Ba5SrPa2Ta2O16 (P-3m1); ML-r²SCAN; centre of the most intense infrared absorption band: 382 cm⁻¹
Ba2YInO5 (barium yttrium indium oxide) (Cmc21); ML-r²SCAN; centre of the most intense infrared absorption band: 242 cm⁻¹
CaSrCr2O8 (calcium strontium chromium oxide) (R-3); ML-r²SCAN; centre of the most intense infrared absorption band: 874 cm⁻¹
Zn2Al3TlO8 (zinc aluminum thallium oxide) (R-3m); ML-r2SCAN+U and HSE06; centre of the most intense infrared absorption band: 465 cm⁻¹